Estimated by a model fitted to DFT

ML-predicted HSE06 predicts that a nearest-neighbor Cl_{C}–Mn_{i} pair in 3C-SiC (remark: shallow levels aren't counted) has a (0/+) thermodynamic transition level above the valence band edge of 2.05 eV.

estimated HSE06 predicts that Hf on Al's site next to interstitial Co in wurtzite AlN [P63mc] has an association energy for Hf_{Al}^+ + Co_{i}^2+ → (Hf_{Al}–Co_{i})^3+ (energy cost of separating the pair) of -1.09 eV.

ML-HSE06 gives a nearest-neighbor Li_{Ga}–Y_{Ga} pair in hexagonal GaN an association energy for Li_{Ga}^0 + Y_{Ga}^0 → (Li_{Ga}–Y_{Ga})^0 (energy cost of separating the pair) of 0.35 eV.

ML-estimated HSE06 predicts that a nearest-neighbor La_{Hf}–Cr_{i} pair in ferroelectric orthorhombic HfO2 (remark: shallow levels aren't counted) has a (0/+) thermodynamic transition level above the valence band edge of 3.18 eV.

estimated HSE06 predicts that a nearest-neighbor Cu_{Al}–V_{Al} pair in sapphire (Al2O3) (remark: shallow levels aren't counted) has a (-/0) thermodynamic transition level above the valence band edge of 1.48 eV.